Surrogate-model predictions

F-43m ErAuSn(110) on Fm-3m RbI(110)
functional: ML-predicted r2SCAN+rVV10
work of separation: 0.54 J/m2

orthorhombic YGe3(010)/bcc Ta(100) stack
functional: ML-predicted r2SCAN+rVV10
work of separation: 4.4 J/m2

P42/mnm Bi2MgO6(100) on Fmmm Cs2P3(001)
functional: ML-predicted r2SCAN+rVV10
work of separation: 0.85 J/m2

γ-AgI(100)/tetragonal Ca4As2O(001) stack
functional: ML-predicted r2SCAN+rVV10
work of separation: 0.79 J/m2

cubic Mo3Si(110)/cubic CaS(100) stack
functional: ML-predicted r2SCAN+rVV10
remark: this method failed a lab check: work of separation
work of separation: 1.74 J/m2

P-6m2 TaN(10-10) on Cmcm LaRh(111)
functional: ML-predicted r2SCAN+rVV10
work of separation: 2.13 J/m2

cubic SrMg(100)/orthorhombic RuSb2(101) stack
functional: ML-predicted r2SCAN+rVV10
remark: this method failed a lab check: work of separation
work of separation: 2.14 J/m2

P6/mmm YSi2(11-20) on Pnma Sr2Sn(100)
functional: ML-predicted r2SCAN+rVV10
remark: this method failed a lab check: work of separation
work of separation: 0.89 J/m2

Li(110) on Pd2Si(10−11) (Fe2P structure)
functional: ML-predicted r2SCAN+rVV10
remark: this method has passed no lab check, and failed one on pairs that react
work of separation: 2.3 J/m2

hexagonal Hf3Al3C5(0001)/tetragonal CoGa3(111) stack
functional: ML-predicted r2SCAN+rVV10
work of separation: 2.51 J/m2

CsCl-type LiTl(110)/trirutile Bi2MgO6(110) stack
functional: ML-predicted r2SCAN+rVV10
remark: this method failed a lab check: work of separation
work of separation: 3.64 J/m2

rhombohedral BaGeF6(10-10)/orthorhombic Cd2GeAs4(001) stack
functional: ML-predicted r2SCAN+rVV10
work of separation: 0.4 J/m2

Cmcm Pd3Te2(010) on Pm-3m SrHg(110)
functional: ML-predicted r2SCAN+rVV10
work of separation: 1.86 J/m2

fcc Pb(100)/orthorhombic antiperovskite Ba3GeO(010) stack
functional: ML-predicted r2SCAN+rVV10
remark: this method failed a lab check: work of separation
work of separation: 0.71 J/m2

rhombohedral LaAlO3(0001)/hexagonal LiO(0001) stack
functional: ML-predicted r2SCAN+rVV10
work of separation: 1.2 J/m2

hexagonal Ho(0001)/cubic SrS(100) stack
functional: ML-predicted r2SCAN+rVV10
remark: this method failed a lab check: work of separation
work of separation: 0.97 J/m2